| Crystal | Space group | Case | Method | Remark | Result |
|---|---|---|---|---|---|
| Sc3SnTe | Pm-3m | neutral Sc vacancy, Sc-rich | ML-DFT (r2SCAN) | - | net magnetic moment change Δμ -1.41 μ_B |
| monoclinic Y-Mo-Zn compound Y5Mo2Zn12 | C2/m | - | ML-DFT (r2SCAN) | - | degree of spin polarization of the current 2 % |
| orthorhombic Cu2PtS4 (copper platinum sulfide) | Imma | - | ML-DFT (r2SCAN) | - | average interband contribution to Im(ε) in the 800–2500 nm range 16.7 |
| monoclinic YGa3N4 (yttrium gallium nitride) | Cm | (010) face | ML-DFT (r2SCAN) | - | tensile surface stress τ averaged over in-plane directions 0.82 N/m |
| trigonal NiO2 (nickel oxide) | P-3m1 | N_O defect | ML-hybrid DFT (HSE06) | further charges may be stable | (1+/0) thermodynamic transition level below the conduction band edge 1.84 eV |
| Zn2Au2In | C2/c | - | ML-DFT (r2SCAN) | - | imaginary part of the dielectric constant at a wavelength of 633 nm 22.9 |
| orthorhombic Sc2B3N5 | Imm2 | - | ML-DFT (r2SCAN) | - | cohesive energy Ec 6.47 eV/atom |
| tetragonal As2BiSb | I-42d | - | ML-rev-vdW-DF2 | - | electronic DOS g(EF) 0.139 per eV per atom |
| monoclinic La2(SO4)3 | P21/c | - | ML-r2SCAN+SOC | - | SOC-induced spin-splitting parameter α (conduction band) 0.0000 eV Å |
| tetragonal Ag4B8C3Cl8F16 | I-4 | - | ML-r2SCAN and HSE06 | - | phonon contribution to the static permittivity 1.66 |
| alpha-PuSi2 | - | - | ML-DFT (r2SCAN) | - | Im ε_inter at ħω = 1 eV 42.7 |
| La4Al18In6FeAu3 | P-3m1 | - | ML-DFT (r2SCAN) | - | lightness (L*) 82.7 |